- rhombohedral Ra2ZnTeO6 in R-3m, no. 166: ML-r2SCAN, quasi-harmonic to first order average linear CTE at 300 K (r2SCAN) 13.3 ×10⁻⁶ K⁻¹
- orthorhombic SiAg6Sn5Se13 in Amm2, no. 38: ML-DFT (r2SCAN) average linear thermal expansivity at T = 300 K 17.1 ×10⁻⁶ K⁻¹
- hexagonal TbPdZn in P6/mmm, no. 191: ML-r2SCAN, quasi-harmonic to first order average linear CTE at 300 K (r2SCAN) 13.8 ×10⁻⁶ K⁻¹
- AlGeTe3 in R-3: ML-r2SCAN+rVV10 average linear thermal expansivity at T = 300 K 10.7 ×10⁻⁶ K⁻¹
- Sr3VO5 in Imma: ML-r2SCAN, quasi-harmonic to first order average linear CTE at 300 K (r2SCAN) 12.3 ×10⁻⁶ K⁻¹
- hexagonal Mg2NiO3 in P63/mmc, no. 194: ML-DFT (r2SCAN) average linear thermal expansivity at T = 300 K 10.0 ×10⁻⁶ K⁻¹
- Co3Rh2Pt in P6322: ML-r2SCAN, quasi-harmonic to first order average linear CTE at 300 K (r2SCAN) 10.8 ×10⁻⁶ K⁻¹
- orthorhombic titanium monosilicide in Pnma, no. 62: ML-r2SCAN, quasi-harmonic to first order average linear CTE at 300 K (r2SCAN) 8.1 ×10⁻⁶ K⁻¹